Estimates for ideal, clean interfaces

{"compound": "Si(110) (Fd-3m) deposited on MgO2H2(0001) (P-3m1)", "method": "ML-r²SCAN+rVV10", "work of separation [J/m²]": 0.32}
{"compound": "YSi2(10-11) (P6/mmm) deposited on TaAs(101) (I4_1md)", "method": "ML-r²SCAN+rVV10", "work of separation [J/m²]": 2.05}